# ML estimates for real and hypothetical materials (not first-principles results)

With ML-r2SCAN meta-GGA, we obtain for La6Ge2RuS14 (Pbcm) an electron band mass of 1.7 m₀. Calculations on BaWS4 (Pnma) with ML-r2SCAN+rVV10 yield an electron band mass of 1.5 m₀. With ML-r2SCAN+rVV10, we obtain for Li2MgF4 (P1) an electron band mass of 0.7 m₀. Calculations on C4H5N3 (C2/c) with ML-r2SCAN+rVV10 yield an electron band mass of 4 m₀.